ML-r2SCAN meta-GGA gives Hf₄CuAuN₂ (Amm2) an energy of cohesion of 6.47 eV atom⁻¹. ML-r2SCAN meta-GGA gives BaBiCaF₇ (P2₁/c) an energy of cohesion of 4.81 eV atom⁻¹. ML-r2SCAN meta-GGA predicts that LuAuF6 (Cmme) has an energy of cohesion of 4.37 eV atom⁻¹. ML-r2SCAN+rVV10 gives C6H2Cl3OTl (C2/c) an energy of cohesion of 4.90 eV atom⁻¹. ML-r2SCAN meta-GGA predicts that LaPt₂P₂ (I4/mmm) has an energy of cohesion of 5.51 eV atom⁻¹. ML-r2SCAN meta-GGA gives Nb₄ReAl₃ (I4/mcm) an energy of cohesion of 5.92 eV atom⁻¹. ML-r2SCAN meta-GGA predicts that Ti₃CoNi₂ (P3̄m1) has an energy of cohesion of 5.04 eV atom⁻¹. ML-r2SCAN+rVV10 gives Cu₂Cd₂O₅ (Cm) an energy of cohesion of 3.66 eV atom⁻¹.